Q: What does ML-r²SCAN give for Ru<sub>3</sub>Ge<sub>2</sub>Al (Cmmm, no. 65)?
A: The reflectance (450 nm) is 45.6 %.